Surrogate-model predictions

compound, method, remark, interface separation energy [J/m²]
hexagonal vanadium diboride (10-12)/trigonal lanthanum oxysulfide (0001) interface, ML-estimated r2SCAN+rVV10, this method failed a lab check: work of separation, 1.68
Im-3m W(110) on Pnma ThS2(100), ML-estimated r2SCAN+rVV10, this method failed a lab check: work of separation, 2.21
hexagonal Zr5Si3(10-10)/tetragonal molybdenum dioxide (100) interface, ML-estimated r2SCAN+rVV10, -, 3.04
CrB-type tantalum monoboride (010)/trigonal SrMg2Sb2(10-11) interface, ML-estimated r2SCAN+rVV10, this method failed a lab check: work of separation, 1.91
P-3m1 TiTe2(0001) on I-42d CuPN2(100), ML-estimated r2SCAN+rVV10, this method failed a lab check: work of separation, 0.58
hexagonal yttrium disilicide (10-11)/orthorhombic germanium difluoride (100) interface, ML-estimated r2SCAN+rVV10, this method failed a lab check: work of separation, 0.53
Fm-3m Pd(100) on Im-3m Na(110), ML-estimated r2SCAN+rVV10, -, 1.89
tetragonal ditantalum silicide (112)/cubic zirconium dodecaboride (111) interface, ML-estimated r2SCAN+rVV10, -, 5.22
I4/mcm Zr2Ni(110) on I41/amd TaBO4(110), ML-estimated r2SCAN+rVV10, this method failed a lab check: work of separation, 3.2
Fm-3m GeTe(110) on Pm-3m ScF3(100), ML-estimated r2SCAN+rVV10, -, 0.34
orthorhombic Ir2Si(010)/orthorhombic Y3TaO7(100) interface, ML-estimated r2SCAN+rVV10, this method failed a lab check: work of separation, 1.17
hexagonal YGa2(10-11)/pyrite copper disulfide (110) interface, ML-estimated r2SCAN+rVV10, -, 2.48